- ReEu2CeNa6O11 [P2/m]: ML-r2SCAN DOS at EF 0.503 per eV per atom
- Ni4SmP2 [P42/mnm]: ML-r2SCAN DOS at EF 0.74 per eV per atom
- ZnPtPdSc [I-4m2]: ML-r2SCAN DOS at EF 0.304 per eV per atom
- Ag2CuP [P-1]: ML-r²SCAN+rVV10 DOS at EF 0.207 per eV per atom